Rough figures, taken from calculations and perturbed at random

crystal & symmetry & system & functional & remark & result \\
\hline
monoclinic Ga$_2$O$_3$ & - & $\mathrm{C_{O}}$-$\mathrm{Sn_{Ga}}$ & approximate HSE & - & (+1/-1) defect level above the top of the valence band 3.75 eV \\
2H-AlN & - & $\mathrm{Vac_{Al}}$-$\mathrm{H_{i}}$ & approximate HSE & v_Al can rearrange into a lower defect & pair binding energy ($\mathrm{Vac_{Al}}$′′ + $\mathrm{H_{i}}^{•}$ -> ($\mathrm{Vac_{Al}}$-$\mathrm{H_{i}}$)′, > 0 is attractive) 4 eV \\
alpha-GaN & - & $\mathrm{B_{Ga}}$-$\mathrm{Ga_{i}}$ & approximate HSE & - & pair binding energy ($\mathrm{B_{Ga}}^{×}$ + $\mathrm{Ga_{i}}^{•}$ + e⁻ -> ($\mathrm{B_{Ga}}$-$\mathrm{Ga_{i}}$)$^{×}$, > 0 is attractive) 3.55 eV \\
4H-SiC & - & $\mathrm{C_{Si}}$-$\mathrm{P_{Si}}$ & approximate HSE & - & (+1/-1) defect level above the top of the valence band 2.89 eV \\
HfSiO4 & I41/amd & Ti on Hf's site next to Y on Hf's site & approximate HSE & - & pair binding energy ($\mathrm{Ti_{Hf}}^{×}$ + $\mathrm{Y_{Hf}}^{×}$ -> ($\mathrm{Ti_{Hf}}$-$\mathrm{Y_{Hf}}$)$^{×}$, > 0 is attractive) 0.18 eV \\
bulk 2H-MoS$_2$ & - & $\mathrm{Si_{i}}$ migration, 2+ charge state & approximate r²SCAN & - & barrier to migration along the (0 0 1) plane 1.45 eV \\
zinc-blende InP & F-43m & C on P's site next to Cd on In's site & approximate HSE & C_P–Cd_In can rearrange into a lower defect & (-1/-2) defect level below the bottom of the conduction band 0.63 eV \\
Si-I & - & $\mathrm{P_{Si}}$-$\mathrm{O_{i}}$ & approximate HSE & - & pair binding energy (E$_F$ at midgap, > 0 is attractive) 0.09 eV \\
tetragonal ZrO$_2$ & - & $\mathrm{Zn_{i}}$ migration, neutral charge state & approximate r²SCAN & The r2SCAN search in the smaller supercell gave a path whose top lies 0.3 eV above this path's highest saddle in that same cell; With this defect the whole of the smaller supercell can distort from the tetragonal structure, and fall in r2SCAN by 1.5 eV; The lowest form's or the saddle's largest moves, in the smaller cell and then in HSE06, add up to over 0.8 Å, so HSE06's value is less sure & barrier to migration along the (0 0 1) plane 1.07 eV \\
zinc-blende SiGe & - & $\mathrm{B_{Si}}$-$\mathrm{Vac_{Si}}$, compositionally ordered alloy & approximate HSE & B_Si–v_Si(+1) can rearrange into a lower defect; B_Si–v_Si can rearrange into a lower defect & (+1/0) defect level above the top of the valence band -0.16 eV \\
baddeleyite-type HfO$_2$ & - & $\mathrm{H_{i}}$-$\mathrm{H_{i}}$ & approximate HSE & - & pair binding energy (E$_F$ at midgap, > 0 is attractive) -0.24 eV \\
zircon-type ZrSiO$_4$ & - & $\mathrm{F_{O}}$-$\mathrm{Vac_{Si}}$ & approximate HSE & F_O–v_Si can rearrange into a lower defect & (0/-3) defect level above the top of the valence band 1.54 eV \\
monoclinic ZrHfO$_4$ & Pc, No. 7 & $\mathrm{F_{O}}$-$\mathrm{W_{Hf}}$, compositionally ordered alloy & approximate HSE & - & (+3/+2) defect level above the top of the valence band 3.17 eV \\
alpha-quartz SiO$_2$ & P3$_2$21, No. 154 & $\mathrm{Zr_{Si}}$-$\mathrm{K_{i}}$ & approximate HSE & - & pair binding energy ($\mathrm{Zr_{Si}}^{×}$ + $\mathrm{K_{i}}^{•}$ -> ($\mathrm{Zr_{Si}}$-$\mathrm{K_{i}}$)$^{•}$, > 0 is attractive) 0.02 eV \\
InGaAs2 & P-4m2 & Ge migration by the interstitial mechanism, ordered zinc-blende, charge +2 & approximate r²SCAN & - & barrier to migration along the (0 0 1) plane 0.8 eV \\
wurtzite ZnO & - & $\mathrm{Li_{Zn}}$-$\mathrm{Li_{Zn}}$ & approximate HSE & Li_Zn probably holds its hole too weakly here & pair binding energy (E$_F$ at midgap, > 0 is attractive) -0.34 eV \\
wurtzite BeO & - & diffusion of Be-site Na via Be vacancies, 3- charge state & approximate r²SCAN & The guest and the vacancy have formal charges of one sign, so they may repel, and be kept together only by the definition & barrier to migration along the (0 0 1) plane 2.26 eV \\
alpha-Al$_2$O$_3$ & R$\bar{3}$c, No. 167 & $\mathrm{Ti_{Al}}$-$\mathrm{Zn_{Al}}$ & approximate HSE & - & (+2/+1) defect level above the top of the valence band -0.06 eV \\
hexagonal La$_2$O$_3$ & P$\bar{3}$m1, No. 164 & $\mathrm{N_{O}}$-$\mathrm{Vac_{O}}$ & approximate HSE & a level of N_O–v_O may be missing & (+1/0) defect level below the bottom of the conduction band 1.52 eV \\
Ge-I & - & $\mathrm{As_{Ge}}$-$\mathrm{In_{Ge}}$ & approximate HSE & - & pair binding energy (E$_F$ at the VBM, > 0 is attractive) 0.73 eV \\
zinc-blende GaAs & - & $\mathrm{O_{As}}$-$\mathrm{Zn_{Ga}}$ & approximate HSE & - & pair binding energy ($\mathrm{O_{As}}^{•}$ + $\mathrm{Zn_{Ga}}$′ -> ($\mathrm{O_{As}}$-$\mathrm{Zn_{Ga}}$)$^{×}$, > 0 is attractive) 0.97 eV \\
rutile GeO$_2$ & - & $\mathrm{F_{O}}$-$\mathrm{Si_{Ge}}$ & approximate HSE & - & pair binding energy ($\mathrm{F_{O}}^{•}$ + $\mathrm{Si_{Ge}}^{×}$ -> ($\mathrm{F_{O}}$-$\mathrm{Si_{Ge}}$)$^{•}$, > 0 is attractive) -0.04 eV \\
tetragonal SnO & - & $\mathrm{W_{i}}$ migration, 2+ charge state, unpaired electrons: 2 & approximate HSE & The search reached its limit of time before it had tried every likely hop, so a lower path is likelier than usual; r2SCAN's barrier changed by +0.36 eV from the smaller supercell to the larger, so it may not be converged in the cell's size; If the spin changes on the way, to 0 unpaired electrons, the barrier in r2SCAN could be as low as 2.15 eV; If the spin changes on the way, to 0 unpaired electrons, the barrier in HSE06 could be as low as 2.08 eV & barrier to migration along the (0 0 1) plane 2.49 eV \\
antiferrodistortive TiSrO$_3$ & - & $\mathrm{F_{O}}$-$\mathrm{F_{O}}$ & approximate HSE & sensitive to the host's soft mode; the perfect host can distort, which the reference lacks & pair binding energy (neutral pair from neutral constituents, > 0 is attractive) -0.43 eV \\
cuprite (Cu$_2$O) & - & $\mathrm{Cl_{O}}$-$\mathrm{H_{i}}$ & approximate HSE & - & (+1/0) defect level above the top of the valence band 0.48 eV \\
anatase TiO$_2$ & - & diffusion of O-site S via O vacancies, 2+ charge state & approximate HSE & - & migration barrier in all three dimensions 2.28 eV \\
fluorite-type CaF$_2$ & - & $\mathrm{Ga_{i}}$ migration, 3+ charge state & approximate r²SCAN & r2SCAN's barrier changed by -0.60 eV from the smaller supercell to the larger, so it may not be converged in the cell's size & migration barrier in all three dimensions 1.85 eV \\
orthorhombic YF$_3$ & - & $\mathrm{Hf_{i}}$ migration, 4+ charge state & approximate HSE & The lowest form's or the saddle's largest moves, in the smaller cell and then in HSE06, add up to over 0.8 Å, so HSE06's value is less sure & migration energy along [0 1 0] 1.59 eV \\
h-BN & P63/mmc & vacancy of B next to interstitial H & approximate HSE & - & (-1/-2) defect level below the bottom of the conduction band 1.5 eV \\
diamond (C) & - & $\mathrm{Mg_{C}}$-$\mathrm{O_{C}}$ & approximate HSE & - & pair binding energy ($\mathrm{Mg_{C}}^{×}$ + $\mathrm{O_{C}}^{•}$ -> ($\mathrm{Mg_{C}}$-$\mathrm{O_{C}}$)$^{•}$, > 0 is attractive) 5.41 eV \\